Compound; Theory; Remark; Result
Ga0.875Al0.125As–Ga0.6875In0.3125P heterointerface, strained to GaAs (110); ML-HSE06 with spin–orbit coupling; this method failed a lab check; band offset VBM(Al0.125Ga0.875As) − VBM(In0.3125Ga0.6875P) 0.35 eV
In0.1875Al0.8125As0.0625P0.9375–Al0.375Ga0.625As0.9375Sb0.0625 heterointerface, strained to GaAs0.375P0.625 (001); ML-HSE06 with spin–orbit coupling; this method failed a lab check; band offset VBM(In0.1875Al0.8125As0.0625P0.9375) − VBM(Al0.375Ga0.625As0.9375Sb0.0625) -0.96 eV
GaP0.6875As0.3125–In0.3125Al0.6875As0.4375P0.5625 heterointerface, strained to GaAs (001); ML-HSE06 with spin–orbit coupling; this method failed a lab check; band offset VBM(GaAs0.3125P0.6875) − VBM(In0.3125Al0.6875As0.4375P0.5625) 0.40 eV
In0.5625Al0.4375As0.5Sb0.5/Hg0.1875Mg0.8125Se0.875Te0.125 on GaSb(110); ML-HSE06 with spin–orbit coupling; this method failed a lab check; band offset VBM(In0.5625Al0.4375As0.5Sb0.5) − VBM(Hg0.1875Mg0.8125Se0.875Te0.125) 1.34 eV
Ga0.8125Al0.1875N–Al0.9375In0.0625N heterointerface, strained to Al0.5Ga0.5N (0001); ML-HSE06 with spin–orbit coupling; this method failed a lab check; band offset VBM(Al0.1875Ga0.8125N) − VBM(In0.0625Al0.9375N) 0.49 eV
GaSb–MgTe0.75Se0.25 heterointerface, strained to Zn0.375Cd0.625Te (001); ML-HSE06 with spin–orbit coupling; this method failed a lab check; band offset VBM(GaSb) − VBM(MgSe0.25Te0.75) 1.64 eV
Ga0.75In0.25Sb–In0.1875Al0.6875Ga0.125Sb heterointerface, strained to In0.5Al0.5Sb (001); ML-HSE06 with spin–orbit coupling; this method failed a lab check; band offset VBM(In0.25Ga0.75Sb) − VBM(In0.1875Al0.6875Ga0.125Sb) 0.33 eV
In0.3125Ga0.6875N/GaN on GaN(0001); ML-HSE06 with spin–orbit coupling; this method failed a lab check; band offset VBM(In0.3125Ga0.6875N) − VBM(GaN) 0.38 eV
InP0.5625As0.4375–Al0.25In0.75P heterointerface, strained to InP (110); ML-HSE06 with spin–orbit coupling; this method failed a lab check; band offset VBM(InAs0.4375P0.5625) − VBM(In0.75Al0.25P) 0.37 eV
InSb0.0625As0.9375–Ga0.1875In0.8125P heterointerface, strained to GaSb (110); ML-HSE06 with spin–orbit coupling; this method failed a lab check; band offset VBM(InAs0.9375Sb0.0625) − VBM(In0.8125Ga0.1875P) 0.26 eV
InSb–Mg0.5625Cd0.4375Te heterointerface, strained to InSb (110); ML-HSE06 with spin–orbit coupling; this method failed a lab check; band offset VBM(InSb) − VBM(Cd0.4375Mg0.5625Te) 1.14 eV
In0.4375Ga0.5625As0.0625P0.9375/Sn on In0.5625Ga0.4375As(110); ML-HSE06 with spin–orbit coupling; this method failed a lab check; band offset VBM(In0.4375Ga0.5625As0.0625P0.9375) − VBM(Sn) -0.78 eV
Ga0.8125In0.1875As–In0.25Ga0.75As0.75P0.25 heterointerface, strained to GaAs (001); ML-HSE06 with spin–orbit coupling; this method failed a lab check; band offset VBM(In0.1875Ga0.8125As) − VBM(In0.25Ga0.75As0.75P0.25) 0.12 eV
In0.5Ga0.5As0.5P0.5–Ga0.375In0.625As heterointerface, strained to GaAs (001); ML-HSE06 with spin–orbit coupling; this method failed a lab check; band offset VBM(In0.5Ga0.5As0.5P0.5) − VBM(In0.625Ga0.375As) -0.34 eV
In0.125Al0.375Ga0.5As/In0.625Al0.375As on GaAs(110); ML-HSE06 with spin–orbit coupling; this method failed a lab check; band offset VBM(In0.125Al0.375Ga0.5As) − VBM(In0.625Al0.375As) -0.21 eV
ZnSe–AlSb0.25As0.75 heterointerface, strained to Ge (110); ML-HSE06 with spin–orbit coupling; this method failed a lab check; band offset VBM(ZnSe) − VBM(AlAs0.75Sb0.25) -1.07 eV
Ge–Mg0.0625Zn0.9375Se heterointerface, strained to GaSb (110); ML-HSE06 with spin–orbit coupling; this method failed a lab check; band offset VBM(Ge) − VBM(Zn0.9375Mg0.0625Se) 1.39 eV
GaP0.25Sb0.75/In0.25Ga0.75As on InP(001); ML-HSE06 with spin–orbit coupling; this method failed a lab check; band offset VBM(GaP0.25Sb0.75) − VBM(In0.25Ga0.75As) 0.44 eV
InP–AlSb0.1875As0.8125 heterointerface, strained to GaAs (110); ML-HSE06 with spin–orbit coupling; this method failed a lab check; band offset VBM(InP) − VBM(AlAs0.8125Sb0.1875) -0.10 eV
AlSb0.3125As0.6875–In0.8125Al0.1875As0.9375P0.0625 heterointerface, strained to GaSb (001); ML-HSE06 with spin–orbit coupling; this method failed a lab check; band offset VBM(AlAs0.6875Sb0.3125) − VBM(In0.8125Al0.1875As0.9375P0.0625) 0.07 eV
AlSb–InSb0.5As0.5 heterointerface, strained to In0.5625Ga0.4375Sb (001); ML-HSE06 with spin–orbit coupling; this method failed a lab check; band offset VBM(AlSb) − VBM(InAs0.5Sb0.5) -0.11 eV
In0.5Al0.1875Ga0.3125As/Cd0.875Mg0.125S0.3125Se0.6875 on GaAs(110); ML-HSE06 with spin–orbit coupling; this method failed a lab check; band offset VBM(In0.5Al0.1875Ga0.3125As) − VBM(Cd0.875Mg0.125S0.3125Se0.6875) 0.97 eV
Al0.125Ga0.875As0.5625Sb0.4375–Al0.4375In0.5625As heterointerface, strained to InAs (001); ML-HSE06 with spin–orbit coupling; this method failed a lab check; band offset VBM(Al0.125Ga0.875As0.5625Sb0.4375) − VBM(In0.5625Al0.4375As) 0.52 eV
Al0.6875Ga0.3125P/In0.125Al0.75Ga0.125As on GaAs0.5P0.5(001); ML-HSE06 with spin–orbit coupling; this method failed a lab check; band offset VBM(Al0.6875Ga0.3125P) − VBM(In0.125Al0.75Ga0.125As) -0.58 eV
Ge0.78125Si0.21875–Ge0.5625Si0.4375 heterointerface, strained to Si0.6875Ge0.3125 (001); ML-HSE06 with spin–orbit coupling; this method failed a lab check; band offset VBM(Si0.21875Ge0.78125) − VBM(Si0.4375Ge0.5625) 0.24 eV
AlAs0.625P0.375/Zn0.875Mg0.125S0.5Se0.5 on In0.5625Al0.4375P(001); ML-HSE06 with spin–orbit coupling; this method failed a lab check; band offset VBM(AlAs0.625P0.375) − VBM(Zn0.875Mg0.125S0.5Se0.5) 0.65 eV
Cd0.875Zn0.125Se–In0.6875Al0.3125As0.5625Sb0.4375 heterointerface, strained to InAs (110); ML-HSE06 with spin–orbit coupling; this method failed a lab check; band offset VBM(Zn0.125Cd0.875Se) − VBM(In0.6875Al0.3125As0.5625Sb0.4375) -1.15 eV
Hg0.4375Cd0.5625S0.0625Se0.9375–InP heterointerface, strained to InP (001); ML-HSE06 with spin–orbit coupling; this method failed a lab check; band offset VBM(Hg0.4375Cd0.5625S0.0625Se0.9375) − VBM(InP) 0.08 eV
Zn0.0625Mg0.9375S0.625Se0.125Te0.25–AlP0.25As0.75 heterointerface, strained to Si0.375Ge0.625 (110); ML-HSE06 with spin–orbit coupling; this method failed a lab check; band offset VBM(Zn0.0625Mg0.9375S0.625Se0.125Te0.25) − VBM(AlAs0.75P0.25) -0.64 eV
AlP–In0.1875Ga0.8125As0.75P0.25 heterointerface, strained to GaAs (001); ML-HSE06 with spin–orbit coupling; this method failed a lab check; band offset VBM(AlP) − VBM(In0.1875Ga0.8125As0.75P0.25) -0.86 eV
Cd0.625Zn0.375Se–GaSb0.9375As0.0625 heterointerface, strained to Ge (110); ML-HSE06 with spin–orbit coupling; this method failed a lab check; band offset VBM(Zn0.375Cd0.625Se) − VBM(GaAs0.0625Sb0.9375) -1.72 eV
In0.1875Ga0.8125As0.625Sb0.375–GaSb0.75As0.25 heterointerface, strained to GaAs0.25Sb0.75 (001); ML-HSE06 with spin–orbit coupling; this method failed a lab check; band offset VBM(In0.1875Ga0.8125As0.625Sb0.375) − VBM(GaAs0.25Sb0.75) -0.14 eV